crystal & symmetry & system & functional & remark & result \\
\hline
a-S$_{50}$Sb$_{32}$Si$_{18}$ & - & - & an ML model of a learned potential & - & mass per unit volume 3.3 g cm⁻³ \\
SrNi4La & Pnma & - & ML-r2SCAN meta-GGA & - & predicted E$_{gap}$ 0.0 eV \\
orthorhombic ScGe(010)/tetragonal Pb$_2$ZrTiO$_6$(100) [perovskite (110)] & - & - & ML-r2SCAN+rVV10 with HSE06 band edges & this method failed a lab check & electron injection barrier 0.6 eV \\
ClO$_2$PRa & No. 63 & Ra$_{P}$ center & ML-r2SCAN with HSE06 band edges & further charges may be stable & (-1/0) defect level above the top of the valence band 1.6 eV \\
double perovskite Ba$_2$CaO$_6$Te & - & Sb$_{Te}$ center & ML-HSE06 hybrid DFT & further charges may be stable & (-1/0) defect level above the top of the valence band 0.7 eV \\
O$_{12}$Y$_4$Zr$_3$ & No. 2 & (01-2) surface & ML-r2SCAN meta-GGA & - & surface energy σ 1.0 J/m^2 \\
Mg5SeS4 & P42/ncm & - & ML-HSE06 hybrid DFT & - & ε$_∞$ 5.0 \\
Cr & Im-3m & dilute Pt solute & ML-r2SCAN meta-GGA & - & dissolution energy from the elemental solute -0.2 eV \\
ZnPSeS2 & C2/m & - & ML-r2SCAN+rVV10 & - & CBM effective mass 0.3 m_e \\
a-Zr$_{0.67}$Al$_{0.33}$O$_{1.45}$N$_{0.26}$ & - & - & ML-r2SCAN+rVV10 & a learned potential made the glass & Young's modulus (Y) 148 GPa \\
CaCo$_9$Se$_{15}$TiV$_3$ & No. 5 & Vac$_{Se}$ center & ML-r2SCAN with HSE06 band edges & further charges may be stable & (0/+1) defect level above the top of the valence band 0.9 eV \\
Cs$_2$NbNdO$_{17}$Zr$_6$ & No. 26 & - & ML-HSE06 hybrid DFT & 4f levels left out & predicted E$_{gap}$ 4.8 eV \\
amorphous SiO$_2$/HfO$_2$ stack with an oxide layer whose cations are 50% boron and 50% scandium & - & - & ML-r2SCAN meta-GGA & a learned potential made the glass; this method failed a lab check; the HfO2 is largely crystalline & Vth change -0.17 V \\
CrO$_6$Ra$_2$Tm & No. 225 & - & ML-r2SCAN meta-GGA & without LO-TO splitting & highest Γ-point phonon frequency 703 cm^-1 \\
ZrTiCuAu & P4mm & - & ML-r2SCAN meta-GGA & - & predicted E$_{gap}$ 0.0 eV \\
amorphous Ge37Sb23Se26Te14 & - & - & ML-r2SCAN+rVV10 & a learned potential made the glass & density (d) 5.3 g cm⁻³ \\
AgMn$_4$Pd$_5$ & No. 47 & - & ML-r2SCAN meta-GGA & - & bulk modulus B 139 GPa \\
a-Ta$_2$O$_5$-Y$_2$O$_3$-SiO$_2$-TiO$_2$ (26.5 mol% Ta$_2$O$_5$, 25 mol% Y$_2$O$_3$ and 15.2 mol% TiO$_2$, balance SiO$_2$) & - & - & ML-r2SCAN meta-GGA & a learned potential made the glass & predicted E$_g$ including tail states 3.6 eV \\
AlBa$_4$C$_6$Ca$_3$Ge$_3$ & No. 47 & - & ML-r2SCAN meta-GGA & - & unscreened plasma frequency 2.5 eV \\
NiO$_6$PtSr$_3$ & No. 2 & - & ML-r2SCAN+U and HSE06 & - & ε$_s$ 12 \\
Ba$_2$Bi$_{30}$Sr$_3$Y$_{25}$ & No. 71 & V$_{Bi}^{×}$ center, in the bismuth-rich limit & ML-r2SCAN meta-GGA & - & formation enthalpy 1.8 eV \\
Ag$_3$Mo deposited on SiO$_2$ & - & - & ML-r2SCAN meta-GGA & a learned potential made the glass; this method failed a lab check & EWF 4.0 eV \\
Cs$_2$Cu$_2$SeTe$_7$ & No. 4 & - & ML-r2SCAN+rVV10 & - & bulk modulus B 19 GPa \\
As$_4$HgMgSi$_2$ & No. 82 & Ag$_{i}$ center & an ML model of the study of a defect (r2SCAN, against HSE06's band edges) & further charges may be stable & defect formation energy at mid-gap under the most favorable growth conditions 1.4 eV \\